Machine-learning estimates, not calculations

estimated HSE06 run on antiferrodistortive SrTiO3, one S atom in place of a host O atom in the first coordination shell of S at a site normally held by O finished: binding energy of the neutral pair = 0.02 eV
ML-predicted r2SCAN run on ZrSiO4 (space group I41/amd), I migration by the vacancy mechanism, zircon-type, on O's site, paired with a vacancy of O, charge +1 finished: migration barrier = 4.17 eV
ML-predicted HSE06 run on 4H-SiC, one F atom in an interstitial position paired with a single Sc atom replacing C at nearest-neighbour distance finished: binding energy with the Fermi level at mid-gap = 1.46 eV
ML-estimated HSE06 run on zinc-blende GaAs (space group F-43m), Br at an As site next to Cu at a Ga site finished: fixed-charge binding energy (q = 0) = 1.67 eV
estimated HSE06 run on CaF2 (space group Fm-3m), complex of Zr at a Ca site and a Ca_i interstitial (remark: shallow levels aren't counted) finished: ε(+3/+2) − E_V = 6.42 eV
surrogate r2SCAN run on In0.5Ga0.5As, with In and Ga in alternate (001) planes (the real alloy is mostly random), interstitial Al in the +1 charge state finished: migration barrier = 0.97 eV
surrogate HSE06 run on HfSiO4 (space group I41/amd), P_Si-Co_i pair (remark: shallow levels aren't counted) finished: position of the +4/+3 level above the VBM = 0.47 eV
ML-predicted HSE06 run on bixbyite In2O3, one C atom in place of a host In atom adjacent to Sc substituting for In finished: binding energy, neutral complex from neutral partners = 0.36 eV
ML-HSE06 run on HfZrO4 (space group Pc), nearest-neighbor pair of interstitial iron and tungsten replacing a hafnium atom, an ordered alloy finished: binding energy (Fermi level at mid-gap) = 0.02 eV
surrogate HSE06 run on monoclinic ZrO2, Sr substituting for Zr paired with Zn in place of one Zr atom (remark: shallow levels aren't counted) finished: transition level above valence band (-1/-2) = 1.22 eV
ML-predicted HSE06 run on HfO2 (space group Pca21), 1NN complex of the W-on-Hf substitution with the H interstitial (remark: shallow levels aren't counted) finished: ε(-2/-3) above the valence band maximum = 5.18 eV
ML-HSE06 run on rutile SnO2, F at an interstitial site and the I-on-O substitution on neighbouring sites (remark: shallow levels aren't counted) finished: +4/+2 level, VBM-referenced = 0.07 eV
ML-estimated DFT-HSE06 run on alpha-Al₂O₃ (space group R3̄c, #167), interstitial vanadium atom next to yttrium substituting for aluminum finished: binding energy of the complex (Y_Al[0] + vanadiumᵢ[−1] + e⁻ -> (Y_Al-vanadiumᵢ)[−2], energy released on pairing) = 0.95 eV
ML-HSE06 run on hexagonal GaN, one Sb atom in place of a host Ga atom in the first coordination shell of C substituting for N finished: binding energy (positive if they attract) (between neutral defects) = 3.96 eV
estimated HSE06 run on cuprite Cu2O, 1NN complex of W on the Cu sublattice with an extra N atom between lattice sites finished: binding energy (positive if they attract) (W_Cu(+1) + N_i(-1) → W_Cu–N_i(0)) = 1.47 eV
ML-estimated r2SCAN run on YOF (space group R-3m), Zr atom at an interstitial site carrying total charge +2, rhombohedral finished: rate-limiting migration barrier = 1.92 eV
surrogate HSE06 run on wurtzite AlN, diffusing I interstitials in charge state -1 finished: hopping barrier for long-range diffusion = 1.29 eV
ML-estimated HSE06 run on orthorhombic Si2N2O, mobile interstitial P in the +5 charge state finished: energy barrier for diffusion (excluding formation) = 2.21 eV
ML-HSE06 run on cubic Sc2O3 (space group Ia-3), 1NN complex of one Cu atom in an interstitial position with the Al_Sc substitutional defect finished: neutral-state association energy = 0.68 eV
surrogate HSE06 run on diamond-cubic Ge (space group Fd-3m), Ga on Ge's site next to interstitial vanadium (V, which isn't a vacancy) finished: pair binding energy (positive = bound) for (Ga_Ge-vanadium_i)× formed from Ga_Ge′ + vanadium_i• = 0.52 eV
surrogate HSE06 run on β-Si3N4, Se on N's site next to Sn on Si's site (remark: shallow levels aren't counted) finished: energy of the +1/-1 transition above the valence band top = 3.19 eV
surrogate HSE06 run on cubic BN, Zn-on-B substitution next to O at a site normally held by N finished: binding energy (positive if they attract) (O_N(+1) + Zn_B(-1) → O_N–Zn_B(0)) = 1.86 eV
ML-estimated HSE06 run on rock-salt MgO, Ag_Mg-N_O complex (remark: shallow levels aren't counted) finished: +3/+2 thermodynamic level (from VBM) = 0.56 eV
ML-HSE06 run on beta-Ga2O3 (space group C2/m), complex of substitutional Be on the Ga sublattice and a Mo atom occupying a Ga site (remark: shallow levels aren't counted) finished: ε(0/-1) above the valence band maximum = 3.6 eV
estimated HSE06 run on wurtzite BeO, Fe substituting for Be in the first coordination shell of the Ba-on-Be substitution finished: binding energy with pair and constituents neutral = 0.35 eV
ML-HSE06 run on alpha-quartz SiO2, nearest-neighbour pair of an interstitial O atom and Cu on the Si sublattice finished: binding energy of the -1 complex = 2.14 eV
ML-predicted r2SCAN run on C, substitutional Ag on the C sublattice diffusing with a C vacancy [-1], diamond-cubic finished: long-range migration barrier = 9.85 eV
estimated r2SCAN run on TaN (space group P-6m2), Ge migration by the vacancy mechanism, WC-type, on N's site, paired with a vacancy of N finished: energy barrier for diffusion (excluding formation) = 5.21 eV
ML-estimated r2SCAN run on BAs, +4 state of the interstitial Zr atom, zinc-blende finished: migration barrier = 2.54 eV
ML-estimated HSE06 run on 2H-MoS2, first-neighbour pair formed by one Si atom in place of a host S atom and the Mg_Mo substitutional defect (remark: shallow levels aren't counted) finished: -1/-2 ionization level above the VBM = 1.12 eV
estimated HSE06 run on zinc-blende InP (space group F-43m), As_In-C_P pair finished: binding energy (positive if they attract) (Fermi level at the valence band's top) = 0.93 eV
ML-estimated HSE06 run on zinc-blende GaP, Si_Ga-Ti_Ga complex finished: binding energy (positive if they attract) (Si_Ga(+1) + Ti_Ga(-1) → Si_Ga–Ti_Ga(0)) = 0.44 eV